Estimates, from a fitted model

Columns: ML-estimated refractive index n; ML-estimated band gap energy [eV]; ML-estimated Debye temperature θ_D [K]
CaSnGe<sub>2</sub>O<sub>7</sub>, 1.8, 4.75, 442
La<sub>4</sub>SiTe<sub>4</sub>, 3.0, 0.35, 204
MnCl<sub>1.25</sub>Br<sub>0.75</sub>, 1.8, 5.08, 195
Ba(NH<sub>3</sub>)<sub>2</sub>F<sub>2</sub> (space group Imma), 1.5, 6.29, 303
BeSiP<sub>2</sub>, 3.0, 2.02, 657
Cs<sub>2</sub>Mn<sub>2</sub>S<sub>3</sub>O<sub>12</sub>, 1.6, 5.57, 306
BaZnO<sub>3</sub>, 1.9, 3.36, 329
Ta<sub>2</sub>PbO<sub>6</sub>, 2.4, 3.33, 362
GaTeRhO6 (space group P42nm), 2.2, 2.41, 546
Tl<sub>2</sub>PtF<sub>6</sub> (space group Fm-3m), 1.8, 2.80, 144
CsCuF<sub>3</sub>, 1.6, 3.39, 228
SiS, 2.6, 1.66, 334
KSe<sub>2</sub>NO<sub>6</sub>, 1.8, 3.64, 237
KCaMoF7, 1.4, 2.95, 308
Cs<sub>2</sub>Sr<sub>2</sub>(SeO<sub>4</sub>)<sub>3</sub>, 1.6, 4.80, 239
ClMnSe<sub>2</sub>Bi, 3.1, 1.31, 183